Estimates from a network trained on simulations for materials that may not exist (not calculations).

According to ML-r²SCAN+rVV10, ZnTaWN3 (space group P3m1) has a shear modulus of 137 GPa.
According to ML-r²SCAN+rVV10, Ba4Sb2O (space group I4mm) has a shear modulus of 21.1 GPa.
At the ML-LDA level, Sc8NiIr6Pt (space group P4mm) shows a shear modulus of 75 GPa.
According to ML-r²SCAN, Ni8BP2 (space group C2/m) has a shear modulus of 64 GPa.
At the ML-r²SCAN level, YNiAl5 (space group Ibca) shows a shear modulus of 69 GPa.
According to ML-r²SCAN, Y4AuGa12 (space group Im-3m) has a shear modulus of 46.0 GPa.
According to ML-r²SCAN, LiSc3As2SeS (space group P-3m1) has a shear modulus of 46.8 GPa.
At the ML-r²SCAN level, Rb4CaU3O12 (space group Im-3m) shows a shear modulus of 54 GPa.
According to ML-r²SCAN, Mg3Ni4B4C3 (space group I4/mmm) has a shear modulus of 85 GPa.
According to ML-PBEsol, Hf7Mg (space group P6_3/mmc) has a shear modulus of 51 GPa.
At the ML-r²SCAN level, K2Mo2O5(TeO3)2 (space group R3) shows a shear modulus of 18.2 GPa.
At the ML-r²SCAN level, Ca3LaCo12Ni9Pd4 (space group P4/mmm) shows a shear modulus of 54 GPa.